(010) RbCO2As6 surface [P21/c, no. 14], from the bulk band edges by ML-HSE06 -> ionization potential (IP) 4.76 eV
(001) VZr2F12 surface [P-1, no. 2], from the bulk band edges by ML-HSE06 -> ionization potential (IP) 10.28 eV
NaUTl2Te3Se5 [P2/m], (11-4) surface, from the bulk band edges by ML-HSE06 -> ionization potential (IP) 5.12 eV
(001) SnCaMn2Te4 surface [P2/m, no. 10], from the bulk band edges by ML-r2SCAN+rVV10 -> ionization potential (IP) 4.30 eV
(01-1) Pb4Rb2O7 surface [P-1, no. 2], from the bulk band edges by ML-HSE06 -> ionization potential (IP) 5.02 eV
BaSm2ZnO5 [Pnma], (310) surface, from the bulk band edges by ML-r2SCAN (remark: 4f levels left out) -> ionization potential (IP) 4.67 eV
(010) InMgAgTe3 surface [Cm, no. 8], from the bulk band edges by ML-HSE06 -> ionization potential (IP) 5.44 eV
(011) N surface [Pnnm, no. 58], from the bulk band edges by ML-HSE06 -> ionization potential (IP) 9.31 eV
(12-32) Ga3AsSe3 surface [R3m, no. 160], from the bulk band edges by ML-HSE06 -> ionization potential (IP) 5.90 eV
(01-1) Al18As4P13N surface [P1, no. 1], from the bulk band edges by ML-r2SCAN -> ionization potential (IP) 5.80 eV
(111) Ti2Lu2O7 surface [C2/m, no. 12], from the bulk band edges by ML-r2SCAN -> ionization potential (IP) 6.70 eV
(010) Cr2Bi6O15 surface [Ccc2, no. 37], from the bulk band edges by ML-HSE06 -> ionization potential (IP) 7.47 eV